ML estimates for possibly hypothetical materials (not simulated directly).

ML-r2SCAN+rVV10 with HSE06 band edges gives Mn on the Se site (MnSe) in wurtzite MnSe (growth conditions most conducive to defect formation) (remark: further charges may be stable) a formation energy with the Fermi level at midgap of 3.4 eV. ML-HSE06 + spin-orbit coupling predicts that a SiGe (Ge fraction 0.5)/SiGe (Ge fraction 0.0625) heterostructure grown on Ge(110) (remark: this method failed a lab check) has a VBO (first layer relative to the second layer) of 0.2 eV.